At the ML-r2SCAN+rVV10 level, Ca$_{4}$Mg$_{2}$AlInS$_{9}$ (No. 2) shows an effective mass of electrons of 0.61 mₑ. According to ML-DFT (r2SCAN), KCuBi$_{2}$S$_{2}$O$_{11}$ (No. 12) has an effective mass of electrons of 6.7 mₑ. According to ML-r2SCAN+rVV10, C$_{2}$H$_{6}$KN$_{4}$O$_{4}$As (No. 15) has an effective mass of electrons of 1.04 mₑ. At the ML-DFT (r2SCAN) level, Na3LuAt6 (C2/m) shows an effective mass of electrons of 0.61 mₑ.